Machine-learning estimates for possibly hypothetical materials (not first-principles results).

When orthorhombic Co$_6$Pb$_2$Sb (151) (space group Cmmm) is calculated with ML-DFT (r2SCAN), the γ$_{surf}$ is 0.62 J/m2.
When the V$_2$B$_3$(010)/strontium pyrotantalate (010) interface is calculated with ML-r2SCAN+rVV10 with HSE06 band edges (remark: this method failed a lab check), the n-type Schottky barrier is -0.07 eV.
We ran ML-RPBE on tetragonal CuAu$_2$Zn (103) (space group I4/mmm) and found that its DFT (RPBE) adsorption energy for O* is 1.23 eV.
When Si$_{0.66}$Al$_{0.34}$O$_x$N$_y$ glass (N/(N+O) = 0.55) is calculated with ML-r2SCAN with HSE06's shift (remark: a learned potential made the glass; this method failed a lab check), the predicted optical band gap (Tauc) is 5.06 eV.
When the interface of β-(In$_{0.125}$Ga$_{0.875}$)$_2$O$_3$ with β-AlIn$_{0.5}$Ga$_{0.5}$O$_3$, coherently strained to (010)-oriented β-In$_{0.5}$Ga$_{1.5}$O$_3$ is calculated with an ML model of a dielectric-dependent hybrid + spin-orbit coupling (remark: this method failed a lab check), the conduction band offset E$_c$(β-AlIn$_{0.5}$Ga$_{0.5}$O$_3$) − E$_c$(β-In$_{0.25}$Ga$_{1.75}$O$_3$) is 0.34 eV.
We ran ML-r2SCAN with HSE06 band edges on CoSn2 on ZnO(0001) (remark: this method failed a lab check) and found that its n-type Schottky barrier is -0.33 eV.
When vacancy-mediated Ge self-diffusion in orthorhombic ZrGe (space group Cmcm) (path: the easiest) is calculated with ML-r2SCAN on a learned potential's paths, the migration barrier is 0.59 eV.
We ran ML-r2SCAN+rVV10 on Cu3Au(111) on YAlO3(100) (orthorhombic perovskite structure) (remark: this method failed a lab check) and found that its interfacial work of separation is 1.12 J/m2.
When Cs3CaCd2F9 (space group P-3m1) is calculated with ML-DFT (r2SCAN), the electron effective mass m* is 0.52 m₀.
We ran ML-DFT (r2SCAN) on hexagonal MgPt$_6$Sb (space group P$\bar{6}$m2) and found that its predicted bandgap energy is 0.00 eV.
When trigonal Li$_6$In$_5$N$_7$ (11$\bar{2}$0) (space group P31m) is calculated with ML-DFT (r2SCAN), the VBM depth below vacuum is 4.20 eV.
We ran ML-r2SCAN+rVV10 on lanthanum nitride (100) on top of hafnium nitride (100) (remark: this method failed a lab check) and found that its interfacial work of separation is 1.73 J/m2.
When the interface of β-Al$_{0.5}$In$_{0.25}$Ga$_{1.25}$O$_3$ with β-Al$_{1.5}$In$_{0.25}$Ga$_{0.25}$O$_3$, coherently strained to (010)-oriented β-Al$_{0.75}$In$_{0.5}$Ga$_{0.75}$O$_3$ is calculated with an ML model of a dielectric-dependent hybrid + spin-orbit coupling (remark: this method failed a lab check), the conduction band offset E$_c$(β-Al$_{1.5}$In$_{0.25}$Ga$_{0.25}$O$_3$) − E$_c$(β-Al$_{0.5}$In$_{0.25}$Ga$_{1.25}$O$_3$) is 0.70 eV.
We ran ML-DFT (r2SCAN) on a-SiO$_2$/(Tb,Mg)O$_x$/a-HfO$_2$ (Tb:Mg = 50:50 in the interlayer) (remark: a learned potential made the glass; this method failed a lab check; the HfO2 is largely crystalline) and found that its threshold voltage shift ΔV$_{th}$ is -0.387 V.
We ran ML-DFT (r2SCAN) on triclinic BaMgIn$_2$Ga$_7$Pd$_4$ ($\bar{1}$11) (space group P1) and found that its E$_{vac}$ − E$_F$ is 3.82 eV.
We ran ML-r2SCAN+D3 on Ge$_7$Sb$_{10}$Te$_{83}$ glass (remark: a learned potential made the glass) and found that its energy of formation (E$_{form}$) is 0.07 eV per atom.
We ran ML-r2SCAN+rVV10 on cubic CdSe (space group F$\bar{4}$3m) and found that its electron effective mass m* is 0.098 m₀.
When the interface of β-AlIn$_{0.5}$Ga$_{0.5}$O$_3$ with β-(In$_{0.125}$Ga$_{0.875}$)$_2$O$_3$, coherently strained to (010)-oriented β-Al$_{0.25}$In$_{0.25}$Ga$_{1.5}$O$_3$ is calculated with an ML model of a dielectric-dependent hybrid + spin-orbit coupling (remark: this method failed a lab check), the valence band offset E$_v$(β-AlIn$_{0.5}$Ga$_{0.5}$O$_3$) − E$_v$(β-In$_{0.25}$Ga$_{1.75}$O$_3$) is -0.03 eV.
When trigonal Ti$_2$Mn$_2$AlCu (space group P3m1) is calculated with ML-DFT (r2SCAN), the modulus of elasticity in shear is 74 GPa.
We ran ML-r2SCAN+rVV10 with HSE06 band edges on the monoclinic molybdenum dioxide (010)/bismuth oxyfluoride (001) interface (remark: this method failed a lab check) and found that its n-type Schottky barrier is 1.15 eV.
We ran ML-DFT (r2SCAN) on triclinic Rb$_4$BiSb$_3$ (space group P$\bar{1}$) and found that its directionally averaged lattice thermal conductivity κ$_l$ at 300 K for a monoisotopic composition (Peierls–Boltzmann equation, r2SCAN) is 0.36 W m-1 K-1.
We ran ML-HSE06 + spin-orbit coupling on GaAs0.75P0.25/AlP on GaAs(001) (remark: this method failed a lab check) and found that its conduction band offset E$_c$(AlP) − E$_c$(GaAs$_{0.75}$P$_{0.25}$) is -0.47 eV.
We ran ML-r2SCAN+rVV10 with HSE06 band edges on Pm-3n Nb3Ge(110) on F-43m BAs(110) (remark: this method failed a lab check) and found that its n-type Schottky barrier is 1.25 eV.
We ran ML-r2SCAN+rVV10 on chromium(111) on top of barium fluoride (110) (remark: this method failed a lab check) and found that its interfacial work of separation is 0.84 J/m2.
We ran ML-r2SCAN+rVV10 with HSE06 band edges on Fm-3m Ag(110) on Fm-3m BaF2(110) (remark: this method failed a lab check) and found that its n-type Schottky barrier is 3.24 eV.
When As vacancy in InAsS (space group Pccn) (in the growth that favours it most) is calculated with ML-r2SCAN+rVV10 with HSE06 band edges (remark: further charges may be stable), the defect formation energy at mid-gap is 1.42 eV.
We ran ML-r2SCAN with HSE06 band edges on RhGe on Si(110), with segregated Mg (remark: this method failed a lab check) and found that its n-type Schottky barrier is 0.57 eV.
We ran ML-r2SCAN+rVV10 on a dilute Sc solute in Bi (space group R-3m) and found that its solution energy referenced to the solute's elemental chemical potential is -0.10 eV.
We ran ML-DFT (r2SCAN) on Mg3YN3 (space group P4/mmm) and found that its electron effective mass m* is 0.29 m₀.
We ran ML-DFT (r2SCAN) on monoclinic NaLu$_2$SiO$_5$ (space group C2/c) and found that its ΔH$_f$ is -3.25 eV per atom.
When orthorhombic AlBS$_3$ (space group Cmc2$_1$) is calculated with ML-r2SCAN+rVV10, the m$_h$* is 0.97 m₀.
When the V$_2$GaC(0001)/zirconium dichloride (0001) interface is calculated with ML-r2SCAN+rVV10 with HSE06 band edges (remark: this method failed a lab check), the n-type Schottky barrier is 0.99 eV.